Surrogate-model predictions

CoSi₂(110) covered by Mg(0001) | ML-estimated r²SCAN+rVV10 | work of separation 2.2 J m-2
ZnO(112̄0) covered by ZrSe₃(001) | ML-estimated r²SCAN+rVV10 | work of separation 0.5 J m-2
HoTl(110) covered by ScRh₃(111) | ML-estimated r²SCAN+rVV10 | work of separation 3.3 J m-2
RbBr(100) covered by ZrH₂(112) | ML-estimated r²SCAN+rVV10 (remark: this method failed a lab check: work of separation) | work of separation 0.7 J m-2
CeO₂(111) covered by Sb(0001) | ML-estimated r²SCAN+rVV10 (remark: this method failed a lab check: work of separation) | work of separation 0.4 J m-2
Pm-3m YZn(111) on Fm-3m HgPo(100) | ML-estimated r²SCAN+rVV10 | work of separation 2.8 J m-2
TiO₂(101) (P4₂/mnm) covered by CaCd₂Sb₂(101̄1) | ML-estimated r²SCAN+rVV10 | work of separation 0.8 J m-2
SrZnO₂(100) covered by Pt₃Si(111̄) | ML-estimated r²SCAN+rVV10 (remark: this method failed a lab check: work of separation) | work of separation 1.4 J m-2